Properties predicted by machine learning for known or invented materials.

Formula, Functional, Remark, "Φ_m,eff [eV]"
interface between crystalline CuRh and HfO2, ML-DFT (r2SCAN), a learned potential made the glass; this method failed a lab check, 4.8
interface between crystalline V3AlN4 and HfO2, ML-DFT (r2SCAN), a learned potential made the glass; this method failed a lab check, 3.8
"interface between HfMn and HfO2, interfacial oxygen 4.5 nm⁻²", ML-DFT (r2SCAN), a learned potential made the glass; this method failed a lab check, 3.6
"interface between Ti3Pt and HfSiO4, interfacial oxygen 2 nm⁻²", ML-DFT (r2SCAN), a learned potential made the glass; this method failed a lab check, 4.0